Machine-learning estimates, not calculations

diamond cubic Si in Fd-3m, interstitial Na next to interstitial Si by estimated HSE06 (remark: shallow levels aren't counted) → E(0/-) - E_VBM 0.93 eV
monoclinic hafnium oxide in P21/c, Mg–Fe defect pair (Mg_Hf–Fe_i) by ML-estimated HSE06 → binding energy (> 0 is attractive) for Mg_Hf (q = -2) + Fe_i (q = +2) -> (Mg_Hf-Fe_i) (q = 0) 1.94 eV
3C-silicon carbide, vacancy-assisted diffusion of substitutional Sc on C sites, q = -1 by ML-predicted r2SCAN → migration barrier 5.38 eV
gallium nitride, pair made of a Cl atom occupying a N lattice site and the vanadium interstitial by ML-predicted HSE06 (remark: shallow levels aren't counted) → E(+/0) - E_VBM 3.01 eV
theta-alumina, Br–Cu defect pair (Br_O–Cu_Al) by surrogate HSE06 → binding energy (> 0 is attractive) for Br_O (q = +1) + Cu_Al (q = 0) -> (Br_O-Cu_Al) (q = +1) 1.39 eV